Machine-learning estimates for real and hypothetical materials (not first-principles results).

orthorhombic GeMn₅Rh₆ (Immm, #71) was studied in ML-r²SCAN, where its incompressibility equals 187 GPa.
Within ML-r2SCAN with HSE06 band edges, substitutional N on the O site in rhombohedral CdMgO₆Ti₂ (R3, #146) (under the most favorable growth conditions for the defect) (remark: further charges may be stable) is found to have a formation energy with the Fermi level at midgap of 2.6 eV.
Within ML-r²SCAN, rhombohedral Cu₂GaSc₄Zn (R-3m, #166) is found to have a plasma frequency of 3.9 eV.
LiTeO2(GaO3) (Pna21) was studied in ML-r²SCAN, where its incompressibility equals 120 GPa.
Within ML-HSE06, the monoclinic BaO₃Zn₂(001) surface (C2/m, #12) (from the bulk band edges) is found to have an ionization potential (IP) of 3.8 eV.
Within ML-r²SCAN, rhombohedral C₃La₃Y (R3c, #161) (temperature: 300) is found to have a directionally averaged lattice thermal conductivity κ_l at room temperature for a monoisotopic composition (Peierls–Boltzmann equation, r2SCAN) of 1.9 W/(m K).
Ga-H-N glass (20 at.% H and 16 at.% N, balance Ga, density 2.355 g/cm³) was studied in ML-r2SCAN+rVV10 (remark: a learned potential made the glass), where its formation energy equals 0.0 eV/atom.
hexagonal AgMg₅Y (P-6m2, #187) was studied in ML-r²SCAN, where its estimated band gap equals 0.0 eV.